Estimated by a model fitted to DFT

Crystal; Method; Remark; Work of separation [J/m²]
Pm-3n Mo3Ge(100) on I4/mmm Sr4As2O(001); ML-estimated r2SCAN+rVV10; this method failed a lab check: work of separation; 2.11
I-42m Cu2ZnGeS4(110) on Fd-3m Y2Ti2O7(100); ML-estimated r2SCAN+rVV10; -; 0.71
Fm-3m Rh2P(111) on Cmcm BaCu4S3(010); ML-estimated r2SCAN+rVV10; this method failed a lab check: work of separation; 1.04
Na3As(0001) (P63/mmc) with a SrMg(111) (Pm-3m) overlayer; ML-estimated r2SCAN+rVV10; this method failed a lab check: work of separation; 0.67